Surrogate-model predictions

- 4H-SiC, nearest-neighbour configuration of the Te-on-Si substitution and one N atom in place of a host C atom: ML-HSE06 energy lowering upon pairing, N_C(+1) + Te_Si(0) + e⁻ → N_C–Te_Si(0) 1.37 eV
- silicon, Ge on Si's site next to a vacancy of Si: ML-HSE06 fixed-charge binding energy (q = +1) 0.5 eV
- alpha-GaN, Ga vacancy directly beside Ag on the Ga sublattice: estimated HSE06 binding energy, neutral complex from neutral partners 1.8 eV
- θ-Al2O3 [C2/m], 1NN complex of one B atom in place of a host Al atom with substitutional La on the Al site: surrogate HSE06 (remark: shallow levels aren't counted) transition level above valence band (+1/0) 0.99 eV
- polar orthorhombic HfO2, nearest-neighbor pair of a La atom occupying a Hf site and B on the Hf site: surrogate HSE06 binding energy (Fermi level at mid-gap) 0.6 eV
- β-Ga2O3, interstitial He with charge 0: ML-HSE06 migration barrier 0.37 eV
- HfZrO4 [Pc], Lu_Hf-Sr_Hf complex, an ordered alloy: ML-estimated HSE06 binding energy for E_F pinned at the conduction band's bottom -0.33 eV
- germanium, single N atom replacing Ge with interstitial Fe as its nearest neighbour: surrogate HSE06 binding energy for E_F pinned at mid-gap 1.4 eV
- cubic GaP, first-neighbour pair formed by Ca occupying one Ga site and Mo occupying one Ga site: estimated HSE06 complex binding energy with E_F at mid-gap 0.47 eV